Surrogate-model predictions

Q: What does ML-HSE give for Bi on Ge's site next to Zn on Ge's site in diamond-cubic Ge (Fd-3m)?
A: The binding energy (positive if they attract) (Fermi level at the conduction band's bottom) is 0.8 eV.

Task: estimate the estimated HSE result for the (Hᵢ–Sn_In) defect complex in monoclinic IGZO (P2/m) (ordered alloy phase).
Answer: binding energy (positive if they attract) (Fermi level at mid-gap) -0.39 eV

Q: What does estimated HSE give for the (Hf_Ga–B_Ga) defect complex in β-gallium oxide?
A: The binding energy (positive if they attract) (B_Ga(+1) + Hf_Ga(+1) → B_Ga–Hf_Ga(+2)) is -0.12 eV.

Q: What does surrogate HSE give for the (Beᵢ–C_O) defect complex in cuprite cuprous oxide?
A: The binding energy (positive if they attract) (Fermi level at the conduction band's bottom) is 1.52 eV.